{"formula": "Tl(0001) on RuO2(110) (rutile structure)", "xc": "ML-r2SCAN+rVV10", "remark": "this method failed a lab check", "work of separation (WoS) [J m-2]": 1.5}
{"formula": "CuPd(110)/Al₂SiO₅(001) interface", "xc": "ML-r2SCAN+rVV10", "remark": "this method failed a lab check", "work of separation (WoS) [J m-2]": 1.0}
{"formula": "AgMg(110)/PbO(001) interface", "xc": "ML-r2SCAN+rVV10", "remark": "this method failed a lab check", "work of separation (WoS) [J m-2]": 0.4}
{"formula": "Sn(100)/CaTiO₃(100) interface", "xc": "ML-r2SCAN+rVV10", "remark": "this method failed a lab check", "work of separation (WoS) [J m-2]": 0.6}
{"formula": "RuAl(110) on Zr-ended CaZrO3(010) (orthorhombic perovskite structure)", "xc": "ML-r2SCAN+rVV10", "remark": "this method failed a lab check", "work of separation (WoS) [J m-2]": 1.6}
{"formula": "Rh(001) on Al-ended Nb2AlC(0001) (211 MAX structure)", "xc": "ML-r2SCAN+rVV10", "remark": "this method failed a lab check", "work of separation (WoS) [J m-2]": 5.5}
{"formula": "Ca(111)/ZrC(001) interface", "xc": "ML-r2SCAN+rVV10", "remark": "this method failed a lab check", "work of separation (WoS) [J m-2]": 1.5}
{"formula": "Sn(100)/RhSi(001) interface", "xc": "ML-r2SCAN+rVV10", "remark": "this method failed a lab check", "work of separation (WoS) [J m-2]": 1.6}